Estimates, from a fitted model

It is known that Mn2Si has an ML-estimated electrical resistivity of 85 μΩ·cm.